## monoclinic V2HfO7 in No. 15
ML-DFT (r2SCAN) results
mass per unit volume: 4.4 g/cm³

## orthorhombic MgBiCsTe3 in No. 63
ML-r2SCAN+rVV10 results
mass per unit volume: 5.5 g/cm³

## hexagonal Bi3NiTi5 in No. 193
ML-revTPSS results
mass per unit volume: 9 g/cm³

## tetragonal NiSr4 in No. 139
ML-DFT (r2SCAN) results
mass per unit volume: 3.1 g/cm³

## orthorhombic Al2Mg2O5 in No. 63
ML-hybrid DFT (HSE06) results
mass per unit volume: 3.6 g/cm³

## orthorhombic Ge3S4O2 in No. 55
ML-hybrid DFT (HSE06) results
mass per unit volume: 3.1 g/cm³

## ZnGaCuAg7S7 in I-42m
ML-DFT (r2SCAN) results
mass per unit volume: 5.7 g/cm³

## hexagonal AlHTe in No. 194
ML-r2SCAN+rVV10 results
mass per unit volume: 4.4 g/cm³

## monoclinic ordered LuGa0.5Al0.5O3 in No. 14
ML-hybrid DFT (HSE06) results
mass per unit volume: 8.7 g/cm³

## rhombohedral CoAg6Cl8 in No. 166
ML-r2SCAN+U results
mass per unit volume: 5.1 g/cm³

## tetragonal GaLaNiS4 in No. 129
ML-r2SCAN+rVV10 results
mass per unit volume: 4.5 g/cm³

## orthorhombic Ta2TiP in No. 63
ML-DFT (r2SCAN) results
mass per unit volume: 11 g/cm³